NpIn<sub>2</sub>GaCl<sub>6</sub> in C2/m, no. 12; ML-r2SCAN+rVV10 shifted to the HSE06 gap; Δn at 589 nm 0.06
KSr2Cr2F11 in I4/mmm; ML-r2SCAN+U shifted to the HSE06 gap; Δn at 589 nm 0.006
AsH4AgMoS4 in Cm; ML-r2SCAN+rVV10 shifted to the HSE06 gap; Δn at 589 nm 0.4
calcium dodecahydro-closo-dodecaborate (CaB<sub>12</sub>H<sub>12</sub>) in C2/c, no. 15; ML-r2SCAN shifted to the HSE06 gap; Δn at 589 nm 0.019